Surrogate-model predictions for known or invented materials.

When a-SnO2-ZnO-In2O3 (molar ratio 50.9:33.5:15.6) is calculated with ML-r²SCAN+rVV10 (remark: a learned potential made the glass), the formation energy per atom is -1.7 eV atom⁻¹.

We ran ML-r²SCAN+rVV10 with HSE06 band edges on a K2PdCl4 (201)/WSe2 (0001) junction and found that its valence-band edge of K2PdCl4 above that of WSe2 is -1.9 eV.

When VIr3 (111) on a PbCl2 (001) substrate is calculated with ML-r²SCAN+rVV10 with HSE06 band edges (remark: this method failed a lab check), the Φ_Bn is 1.2 eV.

We ran ML-r2SCAN on rhombohedral Hf3ZrAl8 [R3m, #160] and found that its formation energy from the elements is -0.5 eV atom⁻¹.

We ran ML-r²SCAN on a learned potential's paths on Se vacancy diffusion in rhombohedral RbPt2Se3 [R-3m, #166] (ion charge: -2, path: the easiest) and found that its migration barrier is 1.2 eV.

When tetragonal YRhAgGa(100) [I-4m2, #119] is calculated with ML-r2SCAN, the work function φ is 3.6 eV.

When trigonal CaSrAg2Sb2 [P-3m1, #164] is calculated with ML-r²SCAN+rVV10, the shear modulus is 30 GPa.

We ran ML-r²SCAN+rVV10 with HSE06 band edges on the Ir (001)–rock salt-structured BaO (110) interface and found that its Φ_Bn is 1.0 eV.

When a Ra interstitial (Ra_i) in tetragonal RaCa3Ti4O12 [P4/mmm, #123] (under the most favorable growth conditions for the defect) is calculated with ML-r²SCAN with HSE06 band edges (remark: further charges may be stable), the midgap formation energy is 5.3 eV.

When a-Al2O3–SiO2–Sc2O3 (60.2 mol% Al2O3, 30.5 mol% SiO2, 9.3 mol% Sc2O3) is calculated with ML-r2SCAN (remark: a learned potential made the glass), the predicted bandgap with tail states is 4.3 eV.

When Mg2Ti4VW3 [P-3m1] is calculated with ML-r2SCAN, the intraband plasma frequency is 2.6 eV.

We ran ML-r2SCAN on a-ZrO2–TiO2–HfO2–Y2O3 (60.3 mol% ZrO2, 16.9 mol% TiO2, 16.9 mol% HfO2, 5.8 mol% Y2O3) (remark: a learned potential made the glass) and found that its static dielectric constant is 23.

We ran ML-r²SCAN+rVV10 with HSE06 band edges on monolayer BiOCl on PdTe2 (remark: this method failed a lab check) and found that its Φ_Bn is 0.1 eV.

We ran ML-r²SCAN+rVV10 on Ta (111)/monolayer antimonene and found that its rigid work of separation is 5.3 J/m².

We ran ML-r2SCAN on Y3Sc11 [I4mm] (remark: without LO-TO splitting) and found that its maximum zone-center phonon frequency (no LO-TO splitting) is 219 1/cm.

When monoclinic Zn2PaN3(10-1) [C2/m, #12] is calculated with ML-r2SCAN, the VBM depth below vacuum is 4.2 eV.

When tetragonal V3Ta2Rh [P4/mmm, #123] is calculated with ML-r2SCAN, the predicted band-gap energy is 0.0 eV.

When a C atom occupying a N lattice site (CN) in beta-Ca3Al2N4 is calculated with ML-r²SCAN with HSE06 band edges (remark: further charges may be stable), the transition level ε(+/0) measured from the VBM is 0.6 eV.

We ran ML-r²SCAN with HSE06's shift on amorphous P46Si31B23 oxynitride with 12% N (remark: a learned potential made the glass; this method failed a lab check) and found that its predicted E_g (Tauc) is 6.4 eV.

We ran ML-r2SCAN on one copper and one gallium atom with their lattice sites swapped in orthorhombic CuGa3 [C222, #21] (charge: 0) and found that its defect formation energy E_form of a closely spaced antisite pair is 0.4 eV.

When a-SnO2–SiO2–ZnO (71 mol% SnO2, 16 mol% SiO2, 13 mol% ZnO) is calculated with ML-r²SCAN+rVV10 (remark: a learned potential made the glass), the formation energy per atom is -1.9 eV atom⁻¹.

When a β-Ga0.5Al1.5O3/β-Ga1.25Al0.75O3 heterostructure, pseudomorphic on β-Ga2O3(−201) is calculated with an ML model of a dielectric-dependent hybrid + spin-orbit coupling (remark: this method failed a lab check), the conduction-band edge of β-Al0.75Ga1.25O3 above that of β-Al1.5Ga0.5O3 is -0.6 eV.

When monoclinic Li2O2NBr [C2/m, #12] is calculated with ML-r²SCAN+rVV10, the electron band mass is 4 m_e.

When a BaSnO3/Ba0.5Sr0.5Hf0.25Ti0.75O3 heterostructure, pseudomorphic on KNbO3(001) is calculated with an ML model of a dielectric-dependent hybrid + spin-orbit coupling (remark: this method failed a lab check), the valence-band edge of BaSnO3 above that of Ba0.5Sr0.5Hf0.25Ti0.75O3 is -0.7 eV.